These calculated values have been blurred a little, so none is exact

Q: What does approximate HSE give for C on B's site next to a vacancy of N in BN (F-43m) (remark: C_B–v_N can rearrange into a lower defect)?
A: The transition level ε(2+/+) measured from the VBM is 2.33 eV.

Task: estimate the approximate HSE result for a complex of substitutional In and interstitial Cu in c-elemental silicon.
Answer: Eb (positive if bound) for (In_Si-Cu_i)^0 from In_Si^- + Cu_i^+ 1 eV

Q: What does approximate HSE give for Ga on Al's site next to a vacancy of N in wurtzite AlN (P63mc)?
A: The Eb (positive if bound) for (Ga_Al-v_N)^0 from Ga_Al^0 + v_N^0 is 0.09 eV.

Task: estimate the approximate HSE result for Cl on C's site next to vanadium (V, which isn't a vacancy) on Si's site in 4H-SiC (P63mc).
Answer: Eb (positive if bound) for (Cl_C-vanadium_Si)^0 from Cl_C^+ + vanadium_Si^- 1.38 eV

Task: estimate the approximate r²SCAN result for migration of the Pt interstitial in bulk 2H-tungsten(IV) selenide (P63/mmc) (net charge 0).
Answer: migration barrier within the (0 0 1) plane 1.18 eV

Q: What does approximate HSE give for Fe on Ga's site next to interstitial H in beta-Ga2O3 (C2/m)?
A: The transition level ε(+/0) measured from the VBM is 3.18 eV.

Q: What does approximate r²SCAN give for migration of the Li interstitial in rutile titanium(IV) oxide (P42/mnm) (singly positive) (remark: The lowest form's or the saddle's largest moves, in the smaller cell and then in HSE06, add up to over 0.8 Å, so HSE06's value is less sure)?
A: The migration barrier along [0 0 1] is 0.23 eV.

Task: estimate the approximate HSE result for Sc on Ga's site next to interstitial F in wurtzite GaN (P63mc) (remark: Sc_Ga–F_i can rearrange into a lower defect; F_i can rearrange into a lower defect).
Answer: Eb (positive if bound) for (Sc_Ga-F_i)^- from Sc_Ga^0 + F_i^- 1.07 eV